These calculated values have been blurred a little, so none is exact

monoclinic HfO2 [P21/c], Lu_Hf-S_O complex; approximate HSE06 (remark: a level of Lu_Hf–S_O may be missing); fixed-charge binding energy (q = +3) 1.24 eV
wurtzite AlN [P63mc], nearest-neighbor pair of the N vacancy and a Ge_Al substitution; approximate HSE06; complex binding energy for total charge 0 2.76 eV
β-Ga2O3, Cl_O-Hf_Ga complex; approximate HSE06; E_B (neutral) -0.89 eV
C54 TiSi2, As substituting Si and migrating via a Si vacancy; approximate r2SCAN; diffusion barrier (along [3 -1 0]) 1.1 eV
SiGe, ordered as zinc blende (the real alloy is random), empty Si lattice site in the first coordination shell of a vacant Si site; approximate HSE06 (remark: v_Si–v_Si(0) can rearrange into a lower defect; v_Si–v_Si can rearrange into a lower defect); binding energy for all-neutral constituents 0.91 eV
ZrO2, Pt interstitial, q = 0, monoclinic; approximate r2SCAN (remark: The lowest form's or the saddle's largest moves, in the smaller cell and then in HSE06, add up to over 0.8 Å, so HSE06's value is less sure); activation energy for migration (within the (1 0 0) plane) 2.33 eV
β-Si3N4 [P63/m], nearest-neighbour configuration of substitutional C on the Si site and C occupying one Si site; approximate HSE06; distance of the 0/-2 level below the conduction band 2.1 eV
HfZrO4 [Pc], C_O-Ta_Hf complex, an ordered alloy; approximate HSE06; fixed-charge binding energy for C_O(+2) + Ta_Hf(+1) → C_O–Ta_Hf(+3) 0.48 eV
hexagonal La2O3 [P-3m1], Si on La's site next to interstitial H; approximate HSE06; transition level for 0/-2 relative to the VBM 4.92 eV
CdTe, Si(Cd) diffusing via V(Cd), q = 0, zinc-blende; approximate r2SCAN; migration barrier (in all three dimensions) 1.68 eV
hafnon (HfSiO4), P_Si-V_Si pair; approximate HSE06 (remark: P_Si–v_Si can rearrange into a lower defect; v_Si(0) can rearrange into a lower defect; v_Si can rearrange into a lower defect); binding energy (positive if they attract) (between neutral defects) 4.71 eV
4H-SiC, one O atom in place of a host C atom adjacent to Ga at a site normally held by Si; approximate HSE06; pair binding energy at total charge +1 1.65 eV
InGaZnO4 [P2/m], W on In's site next to interstitial F, an ordered alloy; approximate HSE06 (remark: F_i can rearrange into a lower defect); binding energy in the neutral charge state 3.09 eV
tetragonal rutile SnO2, Al replacing a Sn atom beside Al on the Sn site; approximate HSE06; energy released by the reaction Al_Sn(-1) + Al_Sn(-1) → Al_Sn–Al_Sn(-2) -0.04 eV
CuAu-I ordered InGaAs2 [P-4m2], one Si atom in place of a host Ga atom in the first coordination shell of a vacancy left by a missing In atom, an ordered alloy; approximate HSE06 (remark: Si_Ga–v_In(-1) can rearrange into a lower defect; Si_Ga–v_In can rearrange into a lower defect; v_In can rearrange into a lower defect); binding energy (positive if they attract) (Si_Ga(+1) + v_In(-2) → Si_Ga–v_In(-1)) 0.45 eV
diamond, substitutional Si on the C site as a nearest neighbour of As substituting for C; approximate HSE06; E_B (neutral) -1.5 eV
wurtzite GaN, first-neighbour pair formed by the As_N substitutional defect and a single Mn atom replacing Ga; approximate HSE06; binding energy of the neutral pair 0.72 eV
rhombohedral LaAlO3 [R-3c], hafnium atom occupying an aluminum site paired with a missing lanthanum atom; approximate HSE06; -1/-2 charge-state transition energy above the VBM 0.63 eV
tetragonal SrTiO3, Sc_Ti substitutional defect and the La_Sr substitutional defect on neighbouring sites; approximate HSE06 (remark: sensitive to the host's soft mode; the perfect host can distort, which the reference lacks); binding energy (positive if they attract) (between neutral defects) 3.34 eV
Rh [Fm-3m], Pt_Rh with a neighbouring V_Rh, fcc; approximate r2SCAN; migration barrier (in all three dimensions) 1.94 eV
silicon, In on Si's site next to interstitial Na; approximate HSE06; binding energy (attraction positive) for In_Si(-1) + Na_i(+1) → In_Si–Na_i(0) 0.45 eV
rock-salt MgO, Al_Mg-Ga_Mg complex; approximate HSE06; energy of the +2/0 transition above the valence band top 5.66 eV
2H-MoS2 [P63/mmc], Cl at a site normally held by S adjacent to Cl on the S sublattice; approximate HSE06; neutral complex dissociation energy 0.23 eV
cubic Y2O3, complex of F occupying one O site and F occupying one O site at nearest-neighbour separation; approximate HSE06; binding energy (positive if they attract) (F_O(-1) + F_O(0) → F_O–F_O(-1)) 0.66 eV